A fitted model's guesses for possibly hypothetical materials (not calculations):

| formula | symmetry | theory | hydrostatic bulk modulus [GPa] |
|---|---|---|---|
| lithium hexafluorohafnate (Li2HfF6) | No. 189 | ML-DFT-r2SCAN | 81 |
| BeIn2Fe2Sb | No. 146 | ML-DFT-r2SCAN | 77 |